Surrogate-model predictions

Q: What does ML-HSE06 give for a Cu interstitial defect paired with B on the C site in 3C-SiC (No. 216)?
A: The binding energy (positive if they attract) (between neutral defects) is 2.79 eV.